Estimated by a model fitted to DFT

α-quartz silicon dioxide in P3221, Sr–Li defect pair (Sr_{Si}–Li_{i}) by surrogate HSE06 => pairing energy (positive means attraction) for E_F at the VBM -0.31 eV
zinc-blende SiGe in F-43m, S–O defect pair (S_{Si}–O_{i}), alloy with ordered site occupancy by surrogate HSE06 => pairing energy (positive means attraction) for S_{Si}⁺ + O_{i}⁰ ⇌ (S_{Si}-O_{i})⁺ 0.33 eV
o-hafnium dioxide in Pca21, C–Lu defect pair (C_{O}–Lu_{Hf}) by ML-predicted HSE06 => pairing energy (positive means attraction) for C_{O}⁻ + Lu_{Hf}⁻ ⇌ (C_{O}-Lu_{Hf})²⁻ -0.26 eV
hexagonal boron nitride, C–Li defect pair (C_{B}–Li_{i}) by ML-HSE06 => pairing energy (positive means attraction) for neutral pair from neutral constituents 1.91 eV
silicon, Mg–F defect pair (Mg_{Si}–F_{i}) by ML-estimated HSE06 => pairing energy (positive means attraction) for neutral pair from neutral constituents 2.42 eV
monoclinic zirconium oxide, Re–Ti defect pair (Re_{Zr}–Ti_{Zr}) by ML-HSE06 => pairing energy (positive means attraction) for Re_{Zr}⁻ + Ti_{Zr}⁻ ⇌ (Re_{Zr}-Ti_{Zr})²⁻ 0 eV
beta-silicon nitride, As–vacancy defect pair (As_{Si}–Va_{N}) by surrogate HSE06 => pairing energy (positive means attraction) for As_{Si}⁻ + Va_{N}²⁻ ⇌ (As_{Si}-Va_{N})³⁻ 2.04 eV
diamond (carbon), Be–Cu defect pair (Be_{C}–Cu_{i}) by ML-HSE06 => pairing energy (positive means attraction) for E_F at the VBM 2.56 eV
gallium(III) nitride, I–Sn defect pair (I_{N}–Sn_{Ga}) by ML-predicted HSE06 => pairing energy (positive means attraction) for neutral pair from neutral constituents 0.06 eV
2H-MoS2 in P63/mmc, Ta on Mo's site next to interstitial Na by ML-estimated HSE06 => pairing energy (positive means attraction) for neutral pair from neutral constituents 1.82 eV
zinc(II) oxide, Ba–Lu defect pair (Ba_{Zn}–Lu_{Zn}) by ML-HSE06 => pairing energy (positive means attraction) for Ba_{Zn}⁰ + Lu_{Zn}⁺ ⇌ (Ba_{Zn}-Lu_{Zn})⁺ 0.05 eV
rutile TiO2 in P42/mnm, Nb on Ti's site next to interstitial Fe by ML-estimated HSE06 => pairing energy (positive means attraction) for Nb_{Ti}⁺ + Fe_{i}⁺ ⇌ (Nb_{Ti}-Fe_{i})²⁺ 0 eV
α-aluminium oxide, interstitial H adjacent to interstitial vanadium by ML-predicted HSE06 => pairing energy (positive means attraction) for E_F at the VBM -0.88 eV
IGZO in P2/m, Nb–Sn defect pair (Nb_{Ga}–Sn_{Ga}), alloy with ordered site occupancy by ML-estimated HSE06 => pairing energy (positive means attraction) for neutral pair from neutral constituents -0.52 eV
tetragonal stannous oxide, Al–F defect pair (Al_{Sn}–F_{O}) by estimated HSE06 => pairing energy (positive means attraction) for Al_{Sn}⁻ + F_{O}⁺ ⇌ (Al_{Sn}-F_{O})⁰ 0.39 eV
quartz-type germanium oxide, Cl–Ni defect pair (Cl_{O}–Ni_{Ge}) by surrogate HSE06 => pairing energy (positive means attraction) for Cl_{O}⁺ + Ni_{Ge}⁰ ⇌ (Cl_{O}-Ni_{Ge})⁺ 0.91 eV
germanium, In–Te defect pair (In_{Ge}–Te_{Ge}) by estimated HSE06 => pairing energy (positive means attraction) for In_{Ge}⁻ + Te_{Ge}²⁺ ⇌ (In_{Ge}-Te_{Ge})⁺ 0.89 eV
rutile stannic oxide in P42/mnm, W–vacancy defect pair (W_{Sn}–Va_{Sn}) by ML-HSE06 => pairing energy (positive means attraction) for W_{Sn}²⁺ + Va_{Sn}³⁻ ⇌ (W_{Sn}-Va_{Sn})⁻ 3.96 eV
CuAu-I ordered InGaAs2 in P-4m2, Ti on In's site next to a vacancy of In, an ordered alloy by ML-predicted HSE06 => pairing energy (positive means attraction) for Ti_{In}⁺ + Va_{In}²⁻ + e⁻ ⇌ (Ti_{In}-Va_{In})²⁻ 0.74 eV
zinc-blende silicon carbide, Lu–Li defect pair (Lu_{Si}–Li_{i}) by surrogate HSE06 => pairing energy (positive means attraction) for E_F at the CBM 0.9 eV
bixbyite indium sesquioxide in Ia-3, Hf–N defect pair (Hf_{In}–N_{i}) by estimated HSE06 => pairing energy (positive means attraction) for neutral pair from neutral constituents 1.33 eV
zinc-blende ZnS in F-43m, Na on Zn's site next to interstitial Fe by ML-HSE06 => pairing energy (positive means attraction) for Na_{Zn}⁻ + Fe_{i}⁺ ⇌ (Na_{Zn}-Fe_{i})⁰ 0.72 eV
HfZrO4 in Pc, Ga on Hf's site next to Sc on Zr's site, an ordered alloy by estimated HSE06 => pairing energy (positive means attraction) for Fermi level at the host's own trapped hole's level 0.7 eV
magnesia, F–P defect pair (F_{O}–P_{O}) by ML-predicted HSE06 => pairing energy (positive means attraction) for neutral pair from neutral constituents 4.34 eV
gallium(III) arsenide, Mg–P defect pair (Mg_{Ga}–P_{As}) by surrogate HSE06 => pairing energy (positive means attraction) for Mg_{Ga}⁻ + P_{As}⁰ ⇌ (Mg_{Ga}-P_{As})⁻ 0.19 eV
wurtzite AlN in P63mc, W on Al's site next to interstitial vanadium (V, which isn't a vacancy) by ML-estimated HSE06 => pairing energy (positive means attraction) for W_{Al}⁰ + vanadium_{i}⁺ ⇌ (W_{Al}-vanadium_{i})⁺ 1.43 eV
wurtzite beryllia in P63mc, Cl–Cl defect pair (Cl_{O}–Cl_{O}) by estimated HSE06 => pairing energy (positive means attraction) for E_F at midgap -0.35 eV
2H-tungsten disulphide in P63/mmc, Ti–vacancy defect pair (Ti_{W}–Va_{S}) by ML-estimated HSE06 => pairing energy (positive means attraction) for Ti_{W}⁰ + Va_{S}⁰ ⇌ (Ti_{W}-Va_{S})⁰ 0.36 eV
ZrSiO4 in I41/amd, Mg on Zr's site next to interstitial Cu by ML-predicted HSE06 => pairing energy (positive means attraction) for Mg_{Zr}²⁻ + Cu_{i}⁻ ⇌ (Mg_{Zr}-Cu_{i})³⁻ -0.27 eV
aluminum arsenide, Fe–Zr defect pair (Fe_{Al}–Zr_{Al}) by ML-estimated HSE06 => pairing energy (positive means attraction) for neutral pair from neutral constituents 1.32 eV